Machine-learning estimates, not calculations

## Pm-3m LiTl(100)/Pm-3m CsPbF3(100) junction
ML-predicted r2SCAN+rVV10 results
remark: this method failed a lab check: work of separation
work of separation: 1 J/m²